Surrogate-model predictions

ML-predicted r2SCAN+rVV10 predicts that R-3m Bi(0001) on Pnma PbBr2(001) (remark: this method failed a lab check: work of separation) has a work of separation of 0.3 J/m². ML-predicted r2SCAN+rVV10 gives MgCu2 (110) grown on TaC (100) a work of separation of 2.4 J/m². ML-predicted r2SCAN+rVV10 gives NbAs (001) grown on V2GaC (0001) a work of separation of 4.7 J/m². ML-predicted r2SCAN+rVV10 predicts that NbGa3 (112) grown on MgO2H2 (0001) (remark: this method failed a lab check: work of separation) has a work of separation of 0.4 J/m². ML-predicted r2SCAN+rVV10 predicts that Pm-3m TiRu(110) on P4/mmm NbRu(101) has a work of separation of 5 J/m². ML-predicted r2SCAN+rVV10 predicts that I4/mcm Ta5Si3(211) on Im-3m Li(100) has a work of separation of 2.2 J/m². ML-predicted r2SCAN+rVV10 predicts that Nb2GaC (0001) grown on Ca4As2O (001) (remark: this method failed a lab check: work of separation) has a work of separation of 1.6 J/m². ML-predicted r2SCAN+rVV10 gives ScPd3 (111) grown on InBi (102) a work of separation of 1.8 J/m².